Machine-learning estimates, not calculations

With ML-predicted HSE06, we obtain for Be on Hf's site next to a vacancy of O in monoclinic HfO2 (P21/c) an E<sub>b</sub> (isolated defects minus complex) for Be<sub>Hf</sub> (q = -2) + Va<sub>O</sub> (q = 0) -> (Be<sub>Hf</sub>-Va<sub>O</sub>) (q = -2) of 0.25 eV.